{"formula": "orthorhombic Sr5In2N4", "sg": "Cmce, no. 64", "xc": "ML-r2SCAN meta-GGA", "G [GPa]": 35.5}